Properties predicted by machine learning for real and hypothetical materials (not first-principles results).

- Hf3SnO8 [P21], Mo on Hf's site: ML-r²SCAN with HSE06 band edges (remark: further charges may be stable) (0/-) level relative to the valence band maximum 4.15 eV
- KVAs2Se6 [C2]: ML-r²SCAN+rVV10 enthalpy of formation -0.54 eV per atom
- amorphous Sc71Y19P10 oxide: ML-r²SCAN+rVV10 (remark: a learned potential made the glass) mass density (ρ) 4.04 g/cm^3
- (111) Pt₄AgMg surface [Cm, #8]: ML-RPBE ΔE_H (RPBE) -0.52 eV